Surrogate-model predictions

ML-estimated HSE06 predicts that the Y-on-Hf substitution and an extra N atom between lattice sites side by side in monoclinic HfO2 has a binding energy for Y_Hf(-1) + N_i(+2) → Y_Hf–N_i(+1) of 0.77 eV.